Surrogate-model predictions

When the Cd_Hf-N_i complex in monoclinic HfO2 is calculated with surrogate HSE06 (remark: shallow levels aren't counted), the transition level above valence band (0/-1) is 2.61 eV.
We ran ML-predicted HSE06 on the Zr_Al-Co_i pair in α-Al2O3 (remark: shallow levels aren't counted) and found that its -1/-2 thermodynamic level (from VBM) is 7.71 eV.
We ran ML-predicted HSE06 on F on N's site next to Nb on Ga's site in wurtzite GaN (P63mc) (remark: shallow levels aren't counted) and found that its transition level above valence band (+4/+3) is 1.14 eV.
When a complex of substitutional Lu on the Si sublattice and Lu at a Si site in α-quartz SiO2 (P3221) is calculated with ML-estimated HSE06 (remark: shallow levels aren't counted), the ε(-1/-2) referenced to the valence band edge is 3.55 eV.